Estimated by a model fitted to DFT

{"compound": "Fe3Al(110)/ZnSnP2(101) interface", "method": "ML-estimated r2SCAN+rVV10", "remark": "this method failed a lab check: work of separation", "work of separation [J/m²]": 2.33}
{"compound": "NdGa2(10-11)/Dy(10-10) interface", "method": "ML-estimated r2SCAN+rVV10", "work of separation [J/m²]": 2.25}
{"compound": "CuSe2(101)/Hf(0001) interface", "method": "ML-estimated r2SCAN+rVV10", "work of separation [J/m²]": 4.18}
{"compound": "ZrS(001)/rhombohedral Ga2O3(01-12) interface", "method": "ML-estimated r2SCAN+rVV10", "remark": "this method failed a lab check: work of separation", "work of separation [J/m²]": 1.5}
{"compound": "V3Si(100)/Ca4P2O(001) interface", "method": "ML-estimated r2SCAN+rVV10", "remark": "this method failed a lab check: work of separation", "work of separation [J/m²]": 2.25}
{"compound": "Nb2C(100)/α-W(110) interface", "method": "ML-estimated r2SCAN+rVV10", "work of separation [J/m²]": 4.02}
{"compound": "Pt(001) on a TiB(101) (FeB type) substrate", "method": "ML-estimated r2SCAN+rVV10", "remark": "this method has passed no lab check, and failed one on pairs that react", "work of separation [J/m²]": 5.15}
{"compound": "I4/mmm MoSi2(101) on P42/mnm SnO2(100)", "method": "ML-estimated r2SCAN+rVV10", "remark": "this method failed a lab check: work of separation", "work of separation [J/m²]": 2.12}